Estimated by a model fitted to DFT

ML-HSE06 predicts that the B_Ga-Ca_Ga pair in β-Ga2O3 (remark: shallow levels aren't counted) has a transition level above valence band (0/-1) of 1.26 eV.
ML-predicted HSE06 gives the Ta_Be-V_O pair in wurtzite BeO (P63mc) (remark: shallow levels aren't counted) a transition level above valence band (-2/-3) of 8.04 eV.
estimated HSE06 gives the C_B substitutional defect next to Mo substituting for B in c-BN (remark: shallow levels aren't counted) a +2/+1 charge-state transition energy above the VBM of 2.94 eV.
ML-predicted HSE06 predicts that a complex of Fe substituting for Ga and substitutional La on the Ga sublattice in wurtzite GaN (P63mc) (remark: shallow levels aren't counted) has a ε(+1/0) referenced to the valence band edge of 0.49 eV.
estimated HSE06 predicts that the nearest-neighbour configuration of a single Al atom replacing Hf and the Ag_Zr substitutional defect in HfZrO4 (Pc) (an ordered alloy) (remark: shallow levels aren't counted) has a position of the -3/-4 level above the VBM of 2.11 eV.
surrogate HSE06 gives a vacancy on the Si sublattice in the first coordination shell of the Ge-on-Si substitution in silicon (remark: shallow levels aren't counted) a thermodynamic +1/0 level above the valence band of 0.21 eV.
ML-estimated HSE06 gives B on Al's site next to Ga on Al's site in α-Al2O3 (remark: shallow levels aren't counted) a +2/+1 thermodynamic level (from VBM) of 0.29 eV.
surrogate HSE06 gives Sr on Sn's site next to interstitial Cu in tetragonal rutile SnO2 (remark: shallow levels aren't counted) a location of ε(0/-1) above the valence band edge of 2.43 eV.
surrogate HSE06 predicts that O on Y's site next to Sr on Y's site in bixbyite Y2O3 (remark: shallow levels aren't counted) has a 0/-1 charge-state transition energy above the VBM of 2.84 eV.
ML-HSE06 gives a single Cu atom replacing Hf paired with one Sc atom in place of a host Hf atom at nearest-neighbour distance in monoclinic HfO2 (remark: shallow levels aren't counted) a E(+1/0) − E_VBM of 0.53 eV.
estimated HSE06 predicts that a single Si atom replacing P paired with a single Al atom replacing In at nearest-neighbour distance in zinc-blende InP (F-43m) (remark: shallow levels aren't counted) has a E(0/-1) − E_VBM of 0.07 eV.
ML-estimated HSE06 predicts that Sr occupying one Sc site and the H interstitial on neighbouring sites in cubic Sc2O3 (Ia-3) (remark: shallow levels aren't counted) has a location of ε(+1/0) above the valence band edge of 0.51 eV.
estimated HSE06 gives the Ta_Mo-Zn_Mo complex in bulk 2H-MoS2 (remark: shallow levels aren't counted) a transition level above valence band (-2/-3) of 1.19 eV.
ML-HSE06 gives the Cl_O-W_Zr pair in monoclinic ZrO2 (remark: shallow levels aren't counted) a ε(+1/0) − E_V of 4.33 eV.
estimated HSE06 gives a complex of Ba substituting for Cd and a Mn_i interstitial in zinc-blende CdTe (remark: shallow levels aren't counted) a +1/0 thermodynamic level (from VBM) of 1.37 eV.
ML-estimated HSE06 predicts that a complex of a Be atom occupying a Si site and a N interstitial in 4H-SiC (remark: shallow levels aren't counted) has a thermodynamic charge transition level (0/-1) from the valence band of 1.41 eV.
surrogate HSE06 predicts that interstitial Ni as a nearest neighbour of one N atom in an interstitial position in ceria (CeO2) (remark: shallow levels aren't counted) has an energy of the 0/-1 transition above the valence band top of 2.66 eV.
ML-estimated HSE06 gives Al substituting for Si and a single Ag atom replacing Si side by side in beta-Si3N4 (P63/m) (remark: shallow levels aren't counted) a thermodynamic +1/0 level above the valence band of 0.01 eV.
ML-HSE06 predicts that a Ga_As substitution paired with interstitial Co in zinc-blende GaAs (remark: shallow levels aren't counted) has a transition level above valence band (0/-1) of 0.48 eV.
ML-HSE06 predicts that Ga on Al's site next to a vacancy of Al in zinc-blende AlAs (F-43m) (remark: shallow levels aren't counted) has a transition level above valence band (+1/0) of 0.04 eV.
ML-estimated HSE06 gives substitutional Si on the C sublattice next to a Ni atom at an interstitial site in diamond (remark: shallow levels aren't counted) a +1/0 level, VBM-referenced of 2.17 eV.
surrogate HSE06 predicts that the nearest-neighbour pair of the B_Si substitutional defect and one Nb atom in place of a host Si atom in α-quartz SiO2 (remark: shallow levels aren't counted) has a (-1/-2) level measured from the valence band maximum of 7.07 eV.
ML-predicted HSE06 predicts that Hf on the Al sublattice and one Ni atom in an interstitial position on neighbouring sites in wurtzite AlN (remark: shallow levels aren't counted) has a position of the +1/0 level above the VBM of 4.54 eV.
ML-predicted HSE06 gives a complex of substitutional Ga on the O sublattice and I substituting for O in rhombohedral LaAlO3 (R-3c) (remark: shallow levels aren't counted) a transition level for +4/+2 relative to the VBM of 2.44 eV.
estimated HSE06 predicts that a complex of substitutional Sn on the W site and Zr substituting for W at nearest-neighbour separation in 2H-WSe2 (remark: shallow levels aren't counted) has a -2/-3 ionization level above the VBM of 1.19 eV.